# Estimates from a network trained on simulations for known or invented materials (not simulated directly)

Compound & Symmetry & Case & Theory & Remark & Transition level ε(0/-1) measured from the VBM [eV] \\
\hline
α-Li2O & - & N_O defect & ML-r²SCAN with HSE06 band edges & further charges may be stable & 3.12 \\
Sc2Te3 & Fddd & Mg_Sc defect & ML-HSE06 hybrid DFT & further charges may be stable & 0.00 \\
GdY7S12 & C2/c & Mg_Gd defect & ML-r²SCAN with HSE06 band edges & further charges may be stable & 0.43 \\
CaAs & P-62m & H_i defect & ML-r²SCAN+rVV10 with HSE06 band edges & further charges may be stable & 0.01 \\
Ca4Ta2O9 & P21/c & Li_Ca defect & ML-DD-RSH-CAM & further charges may be stable & 2.12 \\
Ba2SnO4 & I4/mmm & P_O defect & ML-r²SCAN with HSE06 band edges & further charges may be stable & 2.63 \\
Ga7LaN8 & Cm & N_i defect & ML-r²SCAN with HSE06 band edges & further charges may be stable & 2.11 \\
GeAs2 & Pbam & C_As defect & ML-r²SCAN+rVV10 with HSE06 band edges & further charges may be stable & 0.29 \\
Cu3VS4 & P-43m & v_Cu defect & ML-r²SCAN+rVV10 with HSE06 band edges & further charges may be stable & 0.18 \\
Ba2GeS4 & Pnma & F_S defect & ML-r²SCAN with HSE06 band edges & further charges may be stable & 1.96 \\
Ba3MgTa2O9 & P-3m1 & Fe on Mg's site & ML-r²SCAN with HSE06 band edges & further charges may be stable & 4.44 \\
CuCd2GaS4 & Pmn21 & S_Cd defect & ML-r²SCAN with HSE06 band edges & further charges may be stable & 1.17 \\